Estimates, from a fitted model

# ML-estimated band gap [eV]; ML-estimated formation energy [eV/atom]
PtS₀.₅Se₁.₅, 0.8 -0.37
Cd0.25Hg0.75Se, 0.45 -0.33
Pb3OI3Br [P21/m], 2.4 -0.87
Fe₂SnS₃, 0.44 -0.51
Al₂.₁Ga₀.₉Si₀.₀₀₀₃N₃, 5.0 -1.37
GaO, 3.4 -1.99
LaTa₂.₈₅Nb₀.₁₅O₉, 3.8 -3.28
Yb₀.₀₄Ce₈Sb₁.₉₆S₁₅ [I4₁cd], 2.0 -2.03